Rough figures, taken from calculations and perturbed at random

{"compound": "monoclinic hafnium dioxide", "system": "S(O)–F(i)", "method": "approximate HSE06", "remark": "S_O–F_i(+6) can rearrange into a lower defect; S_O–F_i(+6) may not be converged; S_O–F_i can rearrange into a lower defect; the host may rearrange around S_O(+6); S_O(+6) may not be converged; the host may rearrange around F_i(0); F_i can rearrange into a lower defect", "pairing energy (S(O) (q = +6) + F(i) (q = 0) -> (S(O)–F(i)) (q = +6), > 0 is attractive) [eV]": 2.3}